ML estimates for real and hypothetical materials (not simulated directly):

| crystal | space group | system | method | predicted surface gap [eV] |
|---|---|---|---|---|
| CaGa2AlON3 | R3m | (10-11) surface | ML-DFT (r2SCAN) | 1.8 |